GaSc2As [Cmcm]; ML-PBEsol; bulk resistivity at room temperature: 41.8 uOhm cm